Approximate values from a learned model for materials that may not exist.

Q: What does ML-r2SCAN meta-GGA give for the gallium aluminum silicide Ga12Al3Si4 (I-43d)?
A: The predicted electronic band gap is 0.0 eV.

Q: What does ML-r²SCAN+rVV10 give for the cadmium beryllium selenide Cd4BeSe5 (I-4)?
A: The predicted electronic band gap is 1.4 eV.

Q: What does ML-r2SCAN meta-GGA give for Y4N3F3 (I213)?
A: The predicted electronic band gap is 2.6 eV.

Task: estimate the ML-r2SCAN meta-GGA result for Ti5NbMo2C3N6 (Amm2).
Answer: predicted electronic band gap 0.0 eV

Q: What does ML-r2SCAN meta-GGA give for the zinc aluminum telluride Zn7Al2Te9 (R3m)?
A: The predicted electronic band gap is 1.1 eV.

Q: What does ML-r2SCAN meta-GGA give for Ba8Co8O23 (I4/mmm)?
A: The predicted electronic band gap is 0.0 eV.

Task: estimate the ML-r2SCAN meta-GGA result for SrScZn3Ni (Pmc21).
Answer: predicted electronic band gap 0.0 eV

Task: estimate the ML-r²SCAN+rVV10 result for Na2Ag2PuTe4 (C2/m).
Answer: predicted electronic band gap 0.0 eV

Task: estimate the ML-r2SCAN meta-GGA result for YCuZn11 (C2/m).
Answer: predicted electronic band gap 0.0 eV

Q: What does ML-r2SCAN meta-GGA give for the calcium cerium niobium oxide Ca3CeNb2O9 (P-3m1)?
A: The predicted electronic band gap is 0.0 eV.

Task: estimate the ML-r²SCAN+U+rVV10 result for TiMn7Ag14Hg7Cl45 (P-1).
Answer: predicted electronic band gap 1.3 eV

Q: What does ML-r2SCAN meta-GGA give for Ni6CuP4 (P-6m2)?
A: The predicted electronic band gap is 0.0 eV.

Q: What does ML-r2SCAN meta-GGA give for LaMg4Pd2 intermetallic (Pm)?
A: The predicted electronic band gap is 0.0 eV.

Task: estimate the ML-r2SCAN meta-GGA result for NbAg5As2O10 (P-42m).
Answer: predicted electronic band gap 0.7 eV

Task: estimate the ML-r2SCAN meta-GGA result for Ba2AgO5(OH) (P1).
Answer: predicted electronic band gap 0.9 eV

Q: What does ML-r2SCAN meta-GGA give for the calcium zirconium phosphide CaZr2P2 (C2/m)?
A: The predicted electronic band gap is 0.0 eV.